# Output of a DFT surrogate for materials that may not exist

ML-r2SCAN with hybrid band edges run on a-GaSmO3/4H-SiC interface (remark: a learned potential made the glass; this method failed a lab check; 4f levels left out) finished: band offset CBM(GaSmO3) − CBM(4H-SiC) = -0.23 eV
ML-r2SCAN with hybrid band edges run on a-Ge0.9Ta0.1O1.76N0.2/InGaSb2 interface (remark: a learned potential made the glass; this method failed a lab check) finished: band offset CBM(Ge0.9Ta0.1O1.76N0.2) − CBM(InGaSb2) = 1.72 eV
ML-r2SCAN with hybrid band edges run on a-Sm0.9Ga0.1O1.5/GaN interface (remark: a learned potential made the glass; this method failed a lab check; 4f levels left out) finished: band offset CBM(Sm0.9Ga0.1O1.5) − CBM(GaN) = 1.21 eV
ML-r2SCAN with hybrid band edges run on a-Ge0.8Nb0.2O1.8N0.2/4H-SiC interface (remark: a learned potential made the glass; this method failed a lab check) finished: band offset CBM(Ge0.8Nb0.2O1.8N0.2) − CBM(4H-SiC) = 0.23 eV